Output of a DFT surrogate for possibly hypothetical materials (not calculations).

an ML model of the study of adsorption in HSE06+D4 (starting from r2SCAN's structures) run on HfNb3C4 (space group R-3m), (01-18) surface finished: ΔE_ads of H (HSE06-D4) = -0.18 eV
an ML model of the study of adsorption in HSE06 (starting from r2SCAN's structures) run on triclinic Bi(Te3)3 (space group #2), (010) face finished: E_ads(H) from HSE06 = 0.40 eV
ML-RPBE run on TmTaSe4 (space group P2/c), (010) surface finished: ΔE_N (RPBE) = 1.69 eV
an ML model of the study of adsorption in HSE06+D4 (starting from r2SCAN's structures) run on monoclinic Ta2NO7 (space group #12), (010) face finished: ΔE_ads of H (HSE06-D4) = -1.11 eV
ML-RPBE run on tetragonal Hf2MnIr (space group #123), (115) face finished: ΔE_H (RPBE) = -0.90 eV
an ML model of the study of adsorption in HSE06+D4 (starting from r2SCAN+rVV10's structures) run on Hf10Mg2ZrTi5C15 (space group C2/m), (010) surface finished: E_ads of CO (HSE06+D4) = -3.11 eV
ML-DFT (r2SCAN) run on NCuSn2 (space group P21/m), (11-1) surface finished: r²SCAN adsorption energy of F = -0.91 eV
ML-RPBE run on ScNb3 (space group Pm-3m), (111) surface finished: ΔE_H (RPBE) = -0.89 eV
ML-DFT (r2SCAN) run on trigonal Cs2PtZn (space group #164), (11-22) face finished: r²SCAN adsorption energy of Cl = -2.40 eV
an ML model of the study of adsorption in HSE06 (starting from r2SCAN's structures) run on tetragonal La2Pt3GeSi4 (space group #115), (112) face finished: E_ads(O) from HSE06 = -1.42 eV
ML-BEEF-vdW, on RPBE's structures run on cubic Fe4GaS8 (space group #216), (110) face finished: BEEF-vdW chlorine adsorption energy E_ads = 0.03 eV
ML-RPBE run on triclinic Ba5Ge6Te4Pd10 (space group #2), (01-1) face finished: ΔE_O (RPBE) = 0.04 eV
ML-RPBE run on tetragonal Au8Ge (space group #139), (301) face finished: ΔE_H (RPBE) = 0.23 eV
ML-RPBE run on Na6Ga3Al3Te4O24 (space group I-43d), (211) surface finished: ΔE_C (RPBE) = 3.19 eV
an ML model of the study of adsorption in HSE06+D4 (starting from r2SCAN's structures) run on trigonal CrTa2Se2S4 (space group #156), (01-12) face finished: ΔE_ads of C (HSE06-D4) = 3.31 eV
ML-RPBE run on monoclinic MgZn2Se3 (space group #9), (010) face finished: ΔE_C (RPBE) = 4.74 eV
ML-RPBE run on orthorhombic V3Ni (space group #63), (001) face finished: ΔE_N (RPBE) = -2.38 eV
an ML model of the study of adsorption in HSE06 (starting from r2SCAN's structures) run on Hf3ScN4 (space group R-3m), (01-18) surface finished: E_ads(F) from HSE06 = -2.56 eV
ML-RPBE run on Rh5GaP (space group P4/mmm), (110) surface finished: ΔE_H (RPBE) = -0.46 eV
ML-RPBE run on Ba12MgAg5 (space group Immm), (012) surface finished: ΔE_N (RPBE) = -0.94 eV
ML-RPBE run on cubic Rh2Sn (space group #225), (110) face finished: adsorption energy of CH3 calculated with the RPBE functional = 0.87 eV
an ML model of the study of adsorption in HSE06+D4 (starting from r2SCAN's structures) run on Y8Te4S3 (space group C2/m), (20-1) surface finished: ΔE_ads of H (HSE06-D4) = -0.96 eV
ML-RPBE run on tetragonal ScMoN (space group #129), (103) face finished: ΔE_N (RPBE) = -1.92 eV
an ML model of the study of adsorption in HSE06+D4 (starting from r2SCAN's structures) run on triclinic ordered FeGe0.125Si0.875 (space group #2), (1-11) face finished: ΔE_ads of H (HSE06-D4) = -0.57 eV
an ML model of the study of adsorption in HSE06 (starting from r2SCAN's structures) run on orthorhombic ordered Mg0.5Zn2.5Pd (space group #55), (201) face finished: energy of adsorption of COOH from the Heyd–Scuseria–Ernzerhof (HSE06) functional = -0.81 eV
an ML model of the study of adsorption in HSE06+D4 (starting from r2SCAN's structures) run on monoclinic Ca2BN (space group #14), (11-1) face finished: ΔE_ads of H (HSE06-D4) = -0.95 eV
an ML model of the study of adsorption in HSE06+D4 (starting from r2SCAN's structures) run on HfRuSn (space group I4/mmm), (001) surface finished: ΔE_ads of S (HSE06-D4) = -0.63 eV
an ML model of the study of adsorption in HSE06 (starting from r2SCAN's structures) run on rhombohedral Cu3AlO6 (space group #148), (12-32) face finished: E_ads(H) from HSE06 = -2.68 eV
an ML model of the study of adsorption in HSE06+D4 (starting from r2SCAN's structures) run on trigonal La3MoGa2N2 (space group #156), (10-10) face finished: ΔE_ads of H (HSE06-D4) = -0.80 eV
ML-RPBE run on orthorhombic Cu3Au2Ge (space group #65), (101) face finished: adsorption energy of COOH calculated with the RPBE functional = -0.06 eV
ML-DFT (r2SCAN) run on rhombohedral Cu2Se3 (space group #166), (0001) face finished: r²SCAN adsorption energy of F = 0.85 eV
an ML model of the study of adsorption in HSE06 (starting from r2SCAN+rVV10's structures) run on orthorhombic Al5P3Te3 (space group #25), (110) face finished: energy of adsorption of CO from the Heyd–Scuseria–Ernzerhof (HSE06) functional = -0.60 eV